ML-HSE06 predicts that amorphous Si0.51Sr0.21Al0.21Ti0.07O0.951N0.49 (remark: a learned potential made the glass) has a predicted bandgap with tail states of 3.61 eV.
ML-r2SCAN gives Sr8Al2P in No. 12 a bulk modulus of 19.9 GPa.
ML-rev-vdW-DF2 gives Ra2SrSn3O6 in P2/c a predicted electronic band gap of 1.51 eV.
ML-r2SCAN+rVV10 gives bilayer MgMoTeO6 (remark: this method failed a lab check) a W_sep of 0.513 J/m2.
ML-r2SCAN+rVV10 with HSE06 band edges gives the PtSe2(0001)/Bi2OS2(001) interface (remark: this method failed a lab check) a Schottky barrier height for electrons of 0.22 eV.
ML-r2SCAN gives a neutral Ga vacancy (V_Ga) in Rb2CaGa2C4 in No. 225 (Ga-rich growth conditions) a defect formation enthalpy ΔH_f of 1.48 eV.
ML-r2SCAN+rVV10 predicts that ML BiOCl contacted by Ti(10-10) has a rigid work of separation of 4.87 J/m2.
ML-DD-RSH-CAM gives antisite F on the O sublattice (F_O) in Lu(TiO3)F in No. 11 (remark: further charges may be stable) an ε(+/0) − E_v of 4.59 eV.
an ML model of a dielectric-dependent hybrid + SOC predicts that the junction between CaSnO3 and CaHfxTi1−xO3 (x = 0.25) on a (001) NdGaO3 substrate (remark: this method failed a lab check) has a conduction band offset (CaHf0.25Ti0.75O3 relative to CaSnO3) of -0.48 eV.
ML-HSE06 gives NdGeBO5 in No. 14 an E_form of -2.62 eV atom⁻¹.
ML-PBEsol + SOC gives Ta3Zr in No. 71 an electron-phonon resistivity at 300 K of 32.2 μΩ-cm.
ML-HSE06 + SOC predicts that the junction between InSb and In0.5Al0.5As0.625Sb0.375 on a (001) AlSb substrate (remark: this method failed a lab check) has a valence band offset (InSb relative to In0.5Al0.5As0.625Sb0.375) of 0.72 eV.
ML-r2SCAN predicts that Sr2Zr9Sb14Pt13 in C2 (at 300 K) has a lattice contribution to thermal conductivity in the isotopically pure limit of 3.21 W/m-K.
ML-r2SCAN+rVV10 predicts that bilayer CrSbS4 (remark: this method failed a lab check) has a W_sep of 0.272 J/m2.
ML-HSE06 predicts that antisite Zn on the Te sublattice (Zn_Te) in ZnWTeO6 in No. 113 (remark: further charges may be stable) has an ε(+/0) − E_v of 1.29 eV.
ML-r2SCAN gives Mg2BeO3 in No. 15 an effective mass of a hole (m*_h) of 2.15 m0.
ML-r2SCAN predicts that amorphous 72MgO–14.3Y2O3–13.7SiO2 (mol%) (remark: a learned potential made the glass) has a predicted bandgap with tail states of 3.86 eV.
ML-r2SCAN+rVV10 gives Nb5B6(010) on top of ThCl4(101) (remark: this method failed a lab check) an ideal work of separation of 1.17 J/m2.
ML-HSE06 + SOC predicts that the junction between InxGa1−xAs (x = 0.875) and InxGa1−xAs (x = 0.25) on a (001) GaAs substrate (remark: this method failed a lab check) has a valence band offset (In0.875Ga0.125As relative to In0.25Ga0.75As) of 0.20 eV.
ML-r2SCAN+rVV10 predicts that amorphous 81HfO2–12PbO–7SiO2 (mol%) (remark: a learned potential made the glass) has an energy of formation ΔE_f of -3.46 eV atom⁻¹.
ML-HSE06 gives a Zr-on-Mg substitution (Zr_Mg) in Er2MgSe4 spinel (remark: further charges may be stable; 4f levels left out) an ε(+/0) − E_v of 2.00 eV.
ML-r2SCAN+rVV10 gives Gd6Mg23 in No. 225 a bulk modulus of 41.3 GPa.
ML-r2SCAN gives Ta4GeP in P4/mcc an ω_p of 3.63 eV.
ML-PBEsol predicts that a (001)-oriented Pt2PbP surface in No. 59 has a surface energy of 0.62 J/m2.